{"formula": "O6SSeV", "sg": "P2_1/c", "xc": "ML-HSE06", "birefringence": 0.118}